Estimates for ideal, clean interfaces

[ML-estimated r2SCAN+rVV10] cubic Au(111)/tetragonal Gd2BiO2(101): work of separation per unit area = 1.3 J/m²
[ML-estimated r2SCAN+rVV10] cubic PbS(111)/orthorhombic SrTa2O6(101): work of separation per unit area = 1 J/m²
[ML-estimated r2SCAN+rVV10] tetragonal Ir3Si(001)/cubic SrO(100) (remark: this method failed a lab check: work of separation): work of separation per unit area = 1.2 J/m²
[ML-estimated r2SCAN+rVV10] cubic HfRu(110)/trigonal NiTe2(0001): work of separation per unit area = 2.4 J/m²
[ML-estimated r2SCAN+rVV10] hexagonal NbSe2(0001)/TaN(11-20) [P-62m]: work of separation per unit area = 0.4 J/m²
[ML-estimated r2SCAN+rVV10] orthorhombic ZrSi(010)/hexagonal Mo2GaC(0001): work of separation per unit area = 5 J/m²
[ML-estimated r2SCAN+rVV10] orthorhombic Cu3Sn(021)/hexagonal TaB2(10-11): work of separation per unit area = 2.2 J/m²
[ML-estimated r2SCAN+rVV10] P42/mnm MgTa2O6(101) on Pnma ScAlO3(100): work of separation per unit area = 1.7 J/m²
[ML-estimated r2SCAN+rVV10] P4/mmm NbRu(111) on Cmcm ScSi(111): work of separation per unit area = 3.5 J/m²
[ML-estimated r2SCAN+rVV10] P63/mmc AlTi4N3(0001) on P4/nmm LaOBr(001) (remark: this method failed a lab check: work of separation): work of separation per unit area = 0.7 J/m²
[ML-estimated r2SCAN+rVV10] cubic Mo(111)/hexagonal NbSe2(0001): work of separation per unit area = 2.3 J/m²
[ML-estimated r2SCAN+rVV10] CuPd(110)/N-terminated ε-TaN-structured TaN(11−21) stack (remark: this method has passed no lab check, and failed one on pairs that react): interface separation energy = 2.8 J/m²
[ML-estimated r2SCAN+rVV10] hexagonal Co(0001)/orthorhombic ZrPtGe(001): work of separation per unit area = 3.5 J/m²
[ML-estimated r2SCAN+rVV10] tetragonal FeNi(001)/cubic Cr3Si(110): work of separation per unit area = 6.1 J/m²
[ML-estimated r2SCAN+rVV10] cubic Al(100)/tetragonal WB(112): work of separation per unit area = 3 J/m²
[ML-estimated r2SCAN+rVV10] R-3m Ti5Al2C3(0001) on R-3c Al2O3(0001) (remark: this method failed a lab check: work of separation): work of separation per unit area = 2.1 J/m²
[ML-estimated r2SCAN+rVV10] CoAl(110) on In2O3(01−12) (corundum structure) (remark: this method failed a lab check: a work of adhesion's change between two substrates): interface separation energy = 2.1 J/m²
[ML-estimated r2SCAN+rVV10] Pm-3n Nb3Ge(110) on P63/mmc PdTe(10-10): work of separation per unit area = 3.4 J/m²
[ML-estimated r2SCAN+rVV10] orthorhombic NiSb2(110)/cubic Co(100): work of separation per unit area = 3 J/m²
[ML-estimated r2SCAN+rVV10] cubic C(110)/tetragonal BaO2(110): work of separation per unit area = 0.7 J/m²
[ML-estimated r2SCAN+rVV10] hexagonal CoSn(0001)/hexagonal GaS(0001) (remark: this method failed a lab check: work of separation): work of separation per unit area = 1 J/m²
[ML-estimated r2SCAN+rVV10] Pt3Sn(111)/NiSi2(111) stack (remark: this method has passed no lab check, and failed one on pairs that react): interface separation energy = 3.1 J/m²
[ML-estimated r2SCAN+rVV10] hexagonal YGa2(0001)/monoclinic Nb2Se3(10-1): work of separation per unit area = 2.1 J/m²
[ML-estimated r2SCAN+rVV10] orthorhombic TiSi(110)/tetragonal CuAlS2(110) (remark: this method failed a lab check: work of separation): work of separation per unit area = 1.3 J/m²
[ML-estimated r2SCAN+rVV10] Pa-3 PtP2(110) on P-4m2 AlGaAs2(100) [zincblende (110)]: work of separation per unit area = 1.9 J/m²
[ML-estimated r2SCAN+rVV10] tetragonal Hf5Te4(100)/cubic CdTe(110) (remark: this method failed a lab check: work of separation): work of separation per unit area = 0.4 J/m²
[ML-estimated r2SCAN+rVV10] tetragonal CuAu(001)/orthorhombic BaZnF4(010) (remark: this method failed a lab check: work of separation): work of separation per unit area = 0.6 J/m²
[ML-estimated r2SCAN+rVV10] C2 Ni5Ge3(100) on Pnnm Pd2B(110): work of separation per unit area = 3.2 J/m²
[ML-estimated r2SCAN+rVV10] Bi(0001)/YVO4(110) stack (remark: this method failed a lab check: a work of adhesion's change between two substrates): interface separation energy = 0.3 J/m²
[ML-estimated r2SCAN+rVV10] cubic PdCu3(100)/cubic HoS(100): work of separation per unit area = 2 J/m²
[ML-estimated r2SCAN+rVV10] hexagonal BaAg5(11-21)/orthorhombic CrB(021): work of separation per unit area = 2.4 J/m²
[ML-estimated r2SCAN+rVV10] Pm-3m ScRh3(100) on Fm-3m Pt(100): work of separation per unit area = 5.6 J/m²